Estimates, from a fitted model

Columns: ML-estimated band gap [eV]; ML-estimated formation enthalpy [eV/at.]; ML-estimated Debye temperature θ_D [kelvin]
KZn0.12Cd3.88In5S12 2.4 -0.83 222
Cu2NiGeS1.88Se2.12 (I-4) 1.2 -0.37 275
Na7VN4 1.8 -0.47 440
CsHg0.94Ge0.06Br3 2.7 -1.22 129
BaTi2H2O6 (P21/c) 3.5 -2.73 407
Cu4HgGeS5 1.3 -0.33 271
RbHo2AsS7 2.4 -1.35 233
WO2.85S0.15 2.4 -2.09 346